Neural-network predictions for possibly hypothetical materials (not calculations):

Formula	Method	Remark	Interfacial work of separation [J/m2]
NaCl-type NdS(100)/hexagonal Zn(0001) junction	ML-r2SCAN+rVV10	this method failed a lab check	1.18